Output of a DFT surrogate (not first-principles results):

We ran ML-r2SCAN+rVV10 on ScMgSb(001) [P4/nmm] and found that its E_vac − E_F is 3.2 eV. When Zr9S2 (110) [I4_1/amd]/TaB2 (10-11) [P6/mmm] is calculated with ML-r2SCAN+rVV10 (remark: this method failed a lab check), the work per unit area to separate the interface into two free surfaces is 3.9 J m-2. We ran an ML model of a dielectric-dependent hybrid+SOC on the interface of KxNa1−xTaO3 (x = 0.5) with YScO3, coherently strained to (001)-oriented BiScO3 (remark: this method failed a lab check) and found that its conduction band offset E_c(YScO3) − E_c(K0.5Na0.5TaO3) is 2.7 eV. We ran ML-HSE06 on Sr3CaTa2N6 [P-3m1] and found that its estimated band gap is 1.7 eV. We ran ML-r2SCAN+rVV10 on Cs6LuBiO6(101) [P1] and found that its VBM depth below vacuum is 2.4 eV. We ran ML-r2SCAN+rVV10 on Sc2Ag3Sb3 [P4mm] and found that its B_0 is 79 GPa. When crystalline Ni3Al on a-HfO2, with 4.5 O/nm² at the interface is calculated with ML-r2SCAN (remark: a learned potential made the glass; this method failed a lab check), the metal gate effective work function is 4.8 eV. When lutetium niobate (LuNbO4) [I4_1/amd] is calculated with ML-r2SCAN (remark: without LO-TO splitting), the maximum zone-center phonon frequency (no LO-TO splitting) is 890 1/cm. We ran ML-r2SCAN on Ti5GeSb2(101) [I4/mcm] and found that its E_vac − E_F is 3.9 eV. We ran ML-r2SCAN, quasi-harmonic to first order on KInAl2Te4 [I422] and found that its r2SCAN-calculated average linear thermal expansivity at T = 300 K is 25 10⁻⁶/K. When InScCl3(11-20) [P6_3cm] is calculated with ML-r2SCAN+rVV10, the VBM depth below vacuum is 5.0 eV. We ran an ML model of a dielectric-dependent hybrid+SOC on β-AlIn0.25Ga0.75O3/β-Al1.25In0.5Ga0.25O3 on β-AlGaO3(001) (remark: this method failed a lab check) and found that its conduction band offset E_c(β-Al1.25In0.5Ga0.25O3) − E_c(β-AlIn0.25Ga0.75O3) is -0.2 eV. When Sr2InAlS5 [Cmc2_1] is calculated with ML-r2SCAN, the average linear thermal expansion coefficient at 300 K is 14 10⁻⁶/K. We ran an ML model of a dielectric-dependent hybrid+SOC on the interface of LaGaO3 with AgSbO3, coherently strained to (001)-oriented SrTiO3 (remark: this method failed a lab check) and found that its valence band offset E_v(LaGaO3) − E_v(AgSbO3) is -0.8 eV. We ran ML-r2SCAN, quasi-harmonic to first order on Er3O2F5 [Pnma] and found that its r2SCAN-calculated average linear thermal expansivity at T = 300 K is 12 10⁻⁶/K. When Si0.84375Ge0.125Sn0.03125/Si on Si(001) is calculated with ML-HSE06+SOC (remark: this method failed a lab check), the conduction band offset E_c(Si) − E_c(Si0.84375Ge0.125Sn0.03125) is 0.0 eV. When a-Hf0.8Ti0.2O2 on Si3Ge is calculated with ML-r2SCAN with hybrid band edges (remark: a learned potential made the glass; this method failed a lab check), the electron tunneling barrier is 1.2 eV. When crystalline IrRu on a-HfO2, with 4.5 O/nm² at the interface is calculated with ML-r2SCAN (remark: a learned potential made the glass), the work of separation W_sep without relaxation is 1.7 J m-2. When the Ru (0001)–1L arsenene interface is calculated with ML-r2SCAN+rVV10 with HSE06 band edges (remark: this method failed a lab check), the Φ_Bn is 0.9 eV. When nitrogen replacing selenium in AgZnInSe3 [Cm] is calculated with ML-r2SCAN+rVV10 with HSE06 band edges (remark: further charges may be stable), the trap level E_t − E_v (0/-) is 0.0 eV. We ran ML-r2SCAN+rVV10 with HSE06 band edges on the CdS (11-20) [P6_3mc]/CuInO2 (01-12) [R-3m] heterojunction and found that its valence band offset E_v(CdS) − E_v(CuInO2) is -0.7 eV. When Ca2NiN2 [C2/m] is calculated with ML-r2SCAN, the ΔE_f is -0.8 eV atom⁻¹. When LiCo4(AsO4)3(10-1) [P2_1/m] is calculated with ML-r2SCAN+rVV10, the specific surface energy is 0.8 J m-2. We ran ML-r2SCAN+rVV10 on RbSn4S8 [P-4m2] and found that its shear modulus is 12 GPa. We ran ML-r2SCAN on ScMnGe [Pnma] and found that its average linear thermal expansion coefficient at 300 K is 12 10⁻⁶/K. When amorphous Zn25.9In15.2Ca5.1O53.8 is calculated with ML-r2SCAN+rVV10 (remark: a learned potential made the glass), the E_form is -1.8 eV atom⁻¹. We ran ML-r2SCAN on YBiCo2Se5 [Cmcm] (at 300 K) and found that its isotopically pure κ_ph is 1.1 W/m-K. When the interface of β-(AlxGa1−x)2O3 (x = 0.75) with β-Al1.25In0.25Ga0.5O3, coherently strained to (−201)-oriented β-AlIn0.5Ga0.5O3 is calculated with an ML model of a dielectric-dependent hybrid+SOC (remark: this method failed a lab check), the conduction band offset E_c(β-Al1.25In0.25Ga0.5O3) − E_c(β-Al1.5Ga0.5O3) is -0.4 eV. We ran ML-r2SCAN on LiYP3C5N13 [P2_1/m] and found that its r2SCAN-calculated ε_inf is 3.4. We ran ML-r2SCAN+rVV10 on amorphous Bi23.5Si13.8O62.8 (remark: a learned potential made the glass) and found that its material density is 6.7 g cm⁻³. We ran ML-r2SCAN on Sb2Pt [I4/mmm] and found that its ΔE_f is -0.3 eV atom⁻¹. We ran ML-r2SCAN on Sc3Ti on a-ZrO2 (remark: a learned potential made the glass; this method failed a lab check) and found that its metal gate effective work function is 3.6 eV.